Calculated results with some random noise added

[approximate DFT-HSE06] m-HfO2, S–La complex (SO–LaHf) (remark: La_Hf–S_O(+5) may not be converged; the host may rearrange around La_Hf–S_O(+3); the host may rearrange around La_Hf–S_O(+5); a level of La_Hf–S_O may be missing): (5+/3+) transition level above the valence band = 1.26 eV